Q: What does ML-r2SCAN give for Sn3PO4F3 (P1)?
A: The maximum thickness-mode electromechanical coupling coefficient k_t² is 25.27 %.

Task: estimate the ML-r2SCAN result for CdSiN2 (Pna21).
Answer: maximum thickness-mode electromechanical coupling coefficient k_t² 2.29 %

Q: What does ML-r2SCAN give for SnHgMgF6 (P312)?
A: The maximum thickness-mode electromechanical coupling coefficient k_t² is 0.90 %.

Q: What does ML-r2SCAN+rVV10 and r2SCAN give for AlLaTe2 (Pm)?
A: The maximum thickness-mode electromechanical coupling coefficient k_t² is 0.70 %.

Q: What does ML-r2SCAN give for Hf4Ca4I11 (Pm)?
A: The maximum thickness-mode electromechanical coupling coefficient k_t² is 0.56 %.

Task: estimate the ML-r2SCAN+U and HSE06 result for WCoSO6 (Pc).
Answer: maximum thickness-mode electromechanical coupling coefficient k_t² 2.76 %

Q: What does ML-r2SCAN+U and HSE06 give for Al3MnTiZr3O20 (Cm)?
A: The maximum thickness-mode electromechanical coupling coefficient k_t² is 3.07 %.

Q: What does ML-r2SCAN give for Mg2Ra3BaSi4O14 (P-421m)?
A: The maximum thickness-mode electromechanical coupling coefficient k_t² is 0.04 %.

Q: What does ML-r2SCAN and PBEsol+U give for FeLu2Se4 (I-4)?
A: The maximum thickness-mode electromechanical coupling coefficient k_t² is 0.45 %.

Task: estimate the ML-r2SCAN result for BaHfN2 (Pna21).
Answer: maximum thickness-mode electromechanical coupling coefficient k_t² 4.23 %

Task: estimate the ML-r2SCAN result for CuHo3AsS7 (P63).
Answer: maximum thickness-mode electromechanical coupling coefficient k_t² 9.61 %

Q: What does ML-r2SCAN give for CdBi2Se2S2 (P1)?
A: The maximum thickness-mode electromechanical coupling coefficient k_t² is 11.40 %.

Task: estimate the ML-r2SCAN+U and HSE06 result for GaBiO3 (P1).
Answer: maximum thickness-mode electromechanical coupling coefficient k_t² 35.49 %

Task: estimate the ML-r2SCAN+U and HSE06 result for WCrLuO6 (Pna21).
Answer: maximum thickness-mode electromechanical coupling coefficient k_t² 0.39 %

Q: What does ML-r2SCAN+rVV10 and r2SCAN give for SnHgS (P3m1)?
A: The maximum thickness-mode electromechanical coupling coefficient k_t² is 18.74 %.

Q: What does ML-r2SCAN give for BeMgGe2As4 (I-4)?
A: The maximum thickness-mode electromechanical coupling coefficient k_t² is 0.00 %.

Task: estimate the ML-r2SCAN result for LaBiO3 (Ama2).
Answer: maximum thickness-mode electromechanical coupling coefficient k_t² 9.70 %

Task: estimate the ML-r2SCAN result for RuNiSc2Sb2 (Cc).
Answer: maximum thickness-mode electromechanical coupling coefficient k_t² 0.43 %

Q: What does ML-r2SCAN+rVV10 and r2SCAN give for MgHg2S3 (Cm)?
A: The maximum thickness-mode electromechanical coupling coefficient k_t² is 3.20 %.

Q: What does ML-r2SCAN give for Pb2GaO3Br (P321)?
A: The maximum thickness-mode electromechanical coupling coefficient k_t² is 0.26 %.

Task: estimate the ML-r2SCAN result for Os3Ba5F22 (P21212).
Answer: maximum thickness-mode electromechanical coupling coefficient k_t² 0.00 %

Q: What does ML-r2SCAN+U and HSE06 give for Y11BeW12O48 (P1)?
A: The maximum thickness-mode electromechanical coupling coefficient k_t² is 0.42 %.

Task: estimate the ML-r2SCAN result for Sc4Y3AlO12 (Pm).
Answer: maximum thickness-mode electromechanical coupling coefficient k_t² 0.45 %

Q: What does ML-r2SCAN give for BiLu15O24 (C2)?
A: The maximum thickness-mode electromechanical coupling coefficient k_t² is 0.17 %.